Estimates from a network trained on simulations for real and hypothetical materials (not first-principles results).

When LaMgPd (space group Pnma) is calculated with ML-DFT-r2SCAN, the E_form is -0.64 eV atom⁻¹.